None of the values below was calculated or measured; each is a machine-learned estimate of what the named method would yield. Some random noise has been added.

The predicted work of separation after relaxation for LiF(110) coated with Cu(111), with hydrogen at an areal density of 10.7 nm^-2 at the boundary (remark: not checked against measurements), using estimated DFT-r2SCAN, is 0.2 J m-2.
The value we adopt for the estimated DFT-r2SCAN relaxed adhesion energy (work per area to split the interface, minimized over which surface keeps the impurity) of CuAu(101) on Nb2C(01-11) with an amount of oxygen equivalent to 0.25 ML where the two meet (remark: not checked against measurements) is about 1.0 J m-2.
As for the Cu(111)-on-LaGaO3(100) interface carrying 10.9 atoms of boron per square nanometre (remark: this method failed a lab check: a work of adhesion's change between two substrates), the impurity-modified work of separation with estimated r²SCAN+rVV10 comes out at 1.78 J m-2.
Note on an overlayer of NiAl(110) on WB(112) with 0.70 ML of silicon at the buried interface (remark: not checked against measurements): work of separation (relaxed separated slabs minus the joined interface, per unit area, with the impurity on its preferred side) with estimated DFT-r2SCAN is 1.76 J m-2.
The predicted relaxed work of separation (cost per unit area of detaching the film, with the impurity on the more favourable face) for the interface between Sn(100) and ε-TaN-type TaN(11-20) containing an amount of boron equivalent to 0.58 ML (remark: this method has passed no lab check, and failed one on pairs that react), using estimated r²SCAN+rVV10, is 1.3 J m-2.
When MgO(110) coated with Pb(111), with 2.7 atoms/nm² of carbon at the boundary (remark: this method failed a lab check: a work of adhesion's change between two substrates) is treated with estimated r²SCAN+rVV10, the work of separation is 0.9 J m-2.
Our estimated DFT-r2SCAN estimate of the relaxed work of separation (impurity left on the energetically preferred surface) for the Sn(100)/PdCoO2(01-12) junction incorporating sulfur at 1/3 monolayer coverage (remark: not checked against measurements) is about 0.97 J m-2.
The estimated r²SCAN+rVV10 functional places the work of adhesion (energy per area to part the interface into relaxed surfaces, leaving the impurity where the energy is lower) for a film of Ce(111) on MoB(110) with 10.7 boron atoms per square nanometre at the interface (remark: this method has passed no lab check, and failed one on pairs that react) at 4.37 J m-2.
In estimated DFT-r2SCAN, the separation energy per unit area (after relaxation, impurity kept on the side that minimizes the energy) associated with Sr(111) on TaN-terminated Ta2N(-12-11) with an amount of hydrogen equivalent to 0.86 ML where the two meet (remark: not checked against measurements) is 1.5 J m-2.
For reference, the estimated r²SCAN+rVV10 relaxed work of separation (cost per unit area of detaching the film, with the impurity on the more favourable face) for Ca(111)/B-terminated W2B(001) with boron at a coverage of 1.11 ML between film and substrate (remark: this method has passed no lab check, and failed one on pairs that react) is about 3.09 J m-2.
